These calculated values have been blurred a little, so none is exact

HfO2 in Pca21, Sc on Hf's site next to Si on Hf's site by approximate DFT-HSE06 => transition level ε(2-/-) measured from the VBM 4.74 eV